Output of a DFT surrogate for real and hypothetical materials

SbSr4Se8 [No. 166] by ML-r2SCAN meta-GGA -> magnetic moment 0.000 μB per atom
CsPdPS4 [No. 140] by ML-r²SCAN+rVV10 -> cohesive energy 3.75 eV/atom
R-3m Ba3V2O8(0001) on Pm-3m SrTiO3(100) by ML-r²SCAN+rVV10 with HSE06 band edges -> conduction offset (film less substrate) 1.23 eV
YIn9Cu2 [I41/amd] by ML-r2SCAN meta-GGA -> reflectance (550 nm) 79.1 %